# Output of a DFT surrogate for known or invented materials (not calculations)

C12H16Cl2N2S (space group P-1, no. 2)
functional: ML-r2SCAN+rVV10
energy distance from the lowest conduction band to the next: 0.07 eV

K2Ca2Si2O7 (space group P63/mmc, no. 194)
functional: ML-DFT-r2SCAN
energy distance from the lowest conduction band to the next: 0.78 eV

K2MgCl4 (space group I4/mmm)
functional: ML-r2SCAN+rVV10
energy distance from the lowest conduction band to the next: 1.04 eV

Na5LiBr6 (space group C2/m, no. 12)
functional: ML-r2SCAN+rVV10
energy distance from the lowest conduction band to the next: 1.90 eV

K2LiInF6 (space group R-3m, no. 166)
functional: ML-DFT-r2SCAN
energy distance from the lowest conduction band to the next: 2.78 eV

BaMgCdTe3 (space group Cmcm, no. 63)
functional: ML-DFT-r2SCAN
energy distance from the lowest conduction band to the next: 0.29 eV

C11H9BrN4O4 (space group P-1, no. 2)
functional: ML-r2SCAN+rVV10
energy distance from the lowest conduction band to the next: 0.03 eV

TlHgCl3 (space group Pnma, no. 62)
functional: ML-r2SCAN+rVV10
energy distance from the lowest conduction band to the next: 0.08 eV